These calculated values have been blurred a little, so none is exact.

Note on the CuAu (101)–bismuth oxide (010) (bismite structure) interface: Schottky barrier to the conduction band with approximate r²SCAN+rVV10 with HSE06 band edges is about 1.57 eV.
Here the energy at the top of the highest solute-atom jump for V_Be-mediated Cu_Be diffusion in wurtzite BeO (q=-2, unpaired electrons: 1) is given by approximate r²SCAN as about 0.9 eV.
Next is GaAs0.6875Sb0.3125/In0.625Al0.3125Ga0.0625As grown on In0.875Al0.125P(001), where approximate HSE06 + spin-orbit coupling puts the VBM of the first layer relative to the second layer at about 0.50 eV.
The value we adopt for the approximate r²SCAN relative energy of an interstitial in the bulk of GaAs (main interface site as zero) of the chlorine interstitial at the interface between AlAs and the GaAs(001) substrate (1.56×10¹⁴/cm²) is 0.36 eV.
As for a rubidium germanium iodide (100) (Pm-3m)/barium zincate (01-12) (P3121) stack, the CBM of the film relative to the substrate with approximate r²SCAN+rVV10 with HSE06 band edges comes out at about -1.0 eV.
For reference, the approximate HSE06 + spin-orbit coupling electron Schottky barrier shift ΔφBn for Sn for Si in plane 5 (site 4, with 4 Si as neighbours) at a contact of amorphous Ti0.33Si0.67 on Si, sample 4 is 0.04 eV.
Q: What is the approximate r²SCAN E_rel (lowest found at r = 4.47 Å, q = -3, zero at the nearest pair) for the Sr_Zr–N_O complex in monoclinic ZrO2? A: about -0.8 eV.
The approximate HSE value of the binding energy Eb (positive if bound) for neutral pair from neutral constituents for the Be_Ga–B_Ga complex in hexagonal GaN is 0.7 eV.
The binding energy Eb (positive if bound) for neutral pair from neutral constituents that approximate HSE assigns to F on O's site next to Ga on Al's site in theta-Al2O3 (C2/m) is 0.55 eV.
The short answer is that the approximate r²SCAN energy of segregation from the silicon interior to the interface for selenium occupying the silicon site at the interface of GaP grown on (001)-oriented silicon (0.84×10¹⁴/cm²) is -0.3 eV.
The predicted E_rel (lowest found at r = 4.56 Å, q = +1, zero at the nearest pair) for Cu on Zn's site next to Si on Zn's site in wurtzite ZnO (P63mc), using approximate r²SCAN, is about 0.66 eV.
Q: What is the approximate r²SCAN E_rel (lowest found at r = 3.74 Å, q = 0, zero at the nearest pair) for the F_O–Al_Hf complex in monoclinic ordered Hf0.5Zr0.5O2 (Pc, No. 7, ordered alloy phase)? A: 0.4 eV.
Q: What is the approximate HSE metastable charge-state transition level (+/0) under the CBM for Sc on Al's site next to interstitial H in wurtzite AlN (P63mc)? A: about 0.99 eV.
In the case of Ni3Ti on top of hafnium oxide (remark: a learned potential made the glass; doubtful), the Schottky barrier to the valence band from approximate r²SCAN with HSE06 band edges is 3.77 eV.
